Surrogate-model predictions

With ML-predicted DFT (r2SCAN), we obtain for interstitial Si diffusion in Ge (neutral charge state) a migration barrier of 0.63 eV. Calculations on vacancy-mediated C diffusion on the O sublattice in ZrSiO4 [I4_1/amd] (zircon-type, neutral charge state) with surrogate hybrid DFT (HSE06) yield a migration barrier of 2.26 eV. Calculations on interstitial Ni diffusion in SiGe [F-43m] (ordered zinc-blende, 2+ charge state) with ML-predicted hybrid DFT (HSE06) yield a migration barrier of 0.66 eV. Calculations on interstitial In diffusion in Y3Al5O12 (yttrium aluminum oxide) [Ia-3d] (garnet, 1+ charge state) with ML-estimated DFT (r2SCAN) yield a migration barrier of 0.82 eV.